Rb5SnPAuO8 (#15) / ML-r2SCAN+rVV10 / formation energy -1.86 eV/atom